Machine-learning estimates for materials that may not exist:

With ML-r2SCAN with HSE06 band edges, we obtain for a missing zinc atom in AsN$_3$Zn$_2$ (Imm2, no. 44) (growth conditions giving the lowest defect formation energy) (remark: further charges may be stable) an E$_{form}$ (E$_F$ at midgap) of 4.43 eV.
Calculations on the (102) surface of NbCu3 (Pmmn) with ML-r²SCAN yield a work function of 4.57 eV.